CoPa2N4 in I4/mmm by ML-r²SCAN -> min(E_non-FM) − EFM -6 meV per magnetic atom